| Formula | Space group | Functional | Ideal solar conversion efficiency of a 0.5 micron thick PV cell without phonon-assisted absorption [%] |
|---|---|---|---|
| BiAcOS2 | P4/nmm | ML-r2SCAN shifted to the HSE06 gap with spin–orbit coupling | 26.3 |
| RhK3O3 | Cmcm | ML-r2SCAN shifted to the HSE06 gap | 4.8 |
| NiMg14SrO16 | Pmmm | ML-r2SCAN+U shifted to the HSE06 gap | 0.0 |
| VPaCa3Sr2RaTe9 | R-3c | ML-r2SCAN+rVV10 shifted to the HSE06 gap | 20.7 |
| C15H12N2OS | P-1 | ML-r2SCAN+rVV10 shifted to the HSE06 gap | 1.2 |
| Mo2GaNaO8 | P1 | ML-r2SCAN shifted to the HSE06 gap | 0.0 |
| Sc2Y2BaO7 | C2 | ML-r2SCAN shifted to the HSE06 gap | 0.0 |
| CdNiSe2O6 | P1 | ML-r2SCAN+U shifted to the HSE06 gap | 0.0 |